Surrogate-model predictions

{"formula": "zinc-blende ZnTe", "case": "N_Te-Y_Zn complex", "xc": "ML-estimated HSE06", "binding energy (Fermi level at the conduction band's bottom) [eV]": 0.64}